At the ML-r2SCAN meta-GGA level, amorphous Si–Al–Sc–O (19.5 at.% Si, 13.7 at.% Al, 2.9 at.% Sc and 63.9 at.% O) (remark: a learned potential made the glass) shows an energy of formation (E_form) of -3.0 eV atom⁻¹.